Machine-learning estimates, not calculations

1. face-centered cubic Pt (100)/tetragonal LaCuOS (001) interface: ML-estimated r²SCAN+rVV10 (remark: this method failed a lab check: work of separation) work of separation 2.67 J/m²
2. hexagonal NbSi2 (0001)/orthorhombic Cu2SnTe3 (010) interface: ML-estimated r²SCAN+rVV10 work of separation 1.54 J/m²
3. tetragonal Ti5Se4 (110)/hexagonal Nb5N6 (10-12) interface: ML-estimated r²SCAN+rVV10 work of separation 1.71 J/m²
4. orthorhombic Cu3Sn (001)/tetragonal CoSn2 (100) interface: ML-estimated r²SCAN+rVV10 work of separation 1.4 J/m²
5. Cmce BaB2Se6(001) on I-42d ZnSnP2(110): ML-estimated r²SCAN+rVV10 work of separation 0.33 J/m²
6. trigonal Ag2F (10-10)/cubic CrN (100) interface: ML-estimated r²SCAN+rVV10 (remark: this method failed a lab check: work of separation) work of separation 2.32 J/m²
7. orthorhombic perovskite NaMgF3 (001)/β-Li3Sb (110) interface: ML-estimated r²SCAN+rVV10 work of separation 0.66 J/m²
8. tetragonal Fe2B (001)/wurtzite CuI (11-20) interface: ML-estimated r²SCAN+rVV10 (remark: this method failed a lab check: work of separation) work of separation 1.27 J/m²
9. face-centered cubic Au (100)/cubic YPd3 (100) interface: ML-estimated r²SCAN+rVV10 work of separation 3.56 J/m²
10. Pm-3m YbIn(110) on I4/mcm W2B(001): ML-estimated r²SCAN+rVV10 work of separation 3.2 J/m²
11. cubic RuAl (110)/orthorhombic Ba2PdF6 (100) interface: ML-estimated r²SCAN+rVV10 (remark: this method failed a lab check: work of separation) work of separation 0.98 J/m²
12. trigonal HfTe2 (0001)/cubic NiAl (110) interface: ML-estimated r²SCAN+rVV10 work of separation 0.56 J/m²
13. monoclinic TaAs2 (10-1)/orthorhombic PdSi (101) interface: ML-estimated r²SCAN+rVV10 work of separation 1.65 J/m²
14. hexagonal ScB2 (0001)/body-centered cubic Li (110) interface: ML-estimated r²SCAN+rVV10 work of separation 4.05 J/m²
15. I4/mcm Hf2Si(211) on Amm2 KNbO3(100): ML-estimated r²SCAN+rVV10 (remark: this method failed a lab check: work of separation) work of separation 0.59 J/m²
16. CsCl-type ErMg (111)/orthorhombic Ca2Sn (100) interface: ML-estimated r²SCAN+rVV10 (remark: this method failed a lab check: work of separation) work of separation 1.47 J/m²
17. orthorhombic MoGe2 (001)/zircon-type ThSiO4 (100) interface: ML-estimated r²SCAN+rVV10 (remark: this method failed a lab check: work of separation) work of separation 1.45 J/m²
18. cubic CoAl (111)/α-Ti3SiC2 (0001) interface: ML-estimated r²SCAN+rVV10 work of separation 5.05 J/m²
19. I-42m V3S(101) on C2/m Ta2Te3(20-1): ML-estimated r²SCAN+rVV10 work of separation 1.24 J/m²
20. cubic LuPd (111)/t-HfO2 (001) interface: ML-estimated r²SCAN+rVV10 (remark: this method failed a lab check: work of separation) work of separation 1.68 J/m²
21. C49 HfGe2 (010)/cubic NaCl (100) interface: ML-estimated r²SCAN+rVV10 (remark: this method failed a lab check: work of separation) work of separation 0.25 J/m²
22. hexagonal Ru (0001)/hexagonal BaAg5 (0001) interface: ML-estimated r²SCAN+rVV10 work of separation 2.71 J/m²
23. cubic Nb3Ge (111)/rhombohedral KDyS2 (0001) interface: ML-estimated r²SCAN+rVV10 (remark: this method failed a lab check: work of separation) work of separation 0.44 J/m²
24. D03 LaMg3 (110)/monoclinic SrNb2O6 (010) interface: ML-estimated r²SCAN+rVV10 (remark: this method failed a lab check: work of separation) work of separation 1.5 J/m²